Predictions of a model fitted to DFT for known or invented materials (not calculations):

| Compound | Space group | Method | Phonon-limited resistivity at 300 K [μΩ cm] |
|---|---|---|---|
| Ga₂In₃ScHf₆ | Fm-3m | ML-r²SCAN | 87 |
| AuPt₃Hf₄ | Pm | ML-GGA-PBEsol | 52 |
| ZrPd₆Hf | P4/mmm | ML-r²SCAN | 11.9 |
| CaSi2 | P-3m1 | ML-r²SCAN | 30.3 |
| La₃GeBi | Cmcm | ML-r²SCAN | 137 |
| In₄As₃S | I-42m | ML-r²SCAN | 50 |
| Re₂MoB₆ | P6₃/mmc | ML-r²SCAN | 10.1 |
| AlAu₆Si | Pmc2₁ | ML-r²SCAN | 23.7 |
| Sn₃Y₅Ba₆B₄ | Amm2 | ML-r²SCAN | 163 |
| Li19Mg4Cu2Ge3 | Imm2 | ML-r²SCAN | 21.0 |
| In₂PdMg₄ | Cmmm | ML-r²SCAN | 11.3 |
| Ti5V2Cd4Si5 | P6/mmm | ML-r²SCAN | 48 |
| FeGe2 | I4/mcm | ML-GGA-PBEsol | 43.0 |
| WRe3C2 | P-6m2 | ML-r²SCAN | 15.2 |
| Zn₄Cu₇Pt | P-1 | ML-r²SCAN | 6.2 |
| Ca8Rh3Pt2 | Cmmm | ML-r²SCAN | 30.2 |
| SnGaCa₄ | C2/c | ML-r²SCAN | 71 |
| TaMgLa₆GeSb₁₅ | Imm2 | ML-PBEsol + spin-orbit coupling | 65 |
| Pd₃NiSi₄ | P2₁/m | ML-r²SCAN | 16.3 |
| LiNi6Si4 | P-6m2 | ML-PBEsol + spin-orbit coupling | 28.9 |
| Zr₄FeS₈ | C2/m | ML-r²SCAN | 118 |
| Ac4La2Y3Hf3C8N4 | Cmmm | ML-r²SCAN | 78 |
| Sc₄SbMo₃ | Pm-3m | ML-r²SCAN | 56 |
| ReCaO₄ | Cmcm | ML-r²SCAN | 53 |